1. SnSe3 (space group P21/m): ML-r2SCAN+rVV10 lattice vibrational free energy at 50 K 19.3 meV atom⁻¹
2. Sr3InO (space group #12): ML-r2SCAN meta-GGA lattice vibrational free energy at 50 K 23.2 meV atom⁻¹
3. NaFe3(SO4)2(OH)6 (space group R-3m): ML-r2SCAN+U lattice vibrational free energy at 50 K 135.3 meV atom⁻¹
4. ZnYTe (space group P21/m): ML-r2SCAN+rVV10 lattice vibrational free energy at 50 K 21.4 meV atom⁻¹
5. Ba4GeAs4 (space group #218): ML-r2SCAN+rVV10 lattice vibrational free energy at 50 K 19.4 meV atom⁻¹
6. CoSbS (space group #29): ML-r2SCAN meta-GGA lattice vibrational free energy at 50 K 42.6 meV atom⁻¹
7. Y2InSe4Cl (space group #12): ML-r2SCAN+rVV10 lattice vibrational free energy at 50 K 24.6 meV atom⁻¹
8. CaMn2F6 (space group #136): ML-r2SCAN+U lattice vibrational free energy at 50 K 44.2 meV atom⁻¹